Estimated by a model fitted to DFT

| Formula | System | Method | Association energy (positive if bound) for neutral pair from neutral constituents [eV] |
|---|---|---|---|
| zinc-blende ZnSe | complex formed by a substitutional P impurity at the Zn site and the F interstitial | estimated HSE06 | 2.31 |